{"formula": "amorphous Si62Y38 oxynitride with 32% N", "xc": "ML-hybrid DFT (HSE06)", "remark": "a learned potential made the glass", "estimated electronic gap counting tail states [eV]": 4.5}
{"formula": "amorphous GeScOxNy (Ge:Sc = 54:46, O:N = 64:36)", "xc": "ML-DFT (r2SCAN)", "remark": "a learned potential made the glass", "estimated electronic gap counting tail states [eV]": 2.9}
{"formula": "amorphous Ge0.11Sb0.14S0.75", "xc": "ML-r²SCAN+D3", "remark": "a learned potential made the glass", "estimated band gap excluding tail states [eV]": 1.9}
{"formula": "amorphous Si0.66La0.28Mg0.06O1.8", "xc": "ML-DFT (r2SCAN)", "remark": "a learned potential made the glass", "estimated electronic gap counting tail states [eV]": 4.5}